Compound & Symmetry & Functional & Effective mass of holes in the a–b plane [m0] \\
\hline
Cu2Te2S5I2 & P-4 & ML-DFT (r2SCAN) & 3.5 \\
La3Na3S8Zr & R-3m & ML-r2SCAN+rVV10 & 1.56 \\
O6SeSrV & P-31c & ML-DFT (r2SCAN) & 5.3 \\
ordered Ba0.5Sr0.5AgP & P-3m1 & ML-DFT (r2SCAN) & 0.140 \\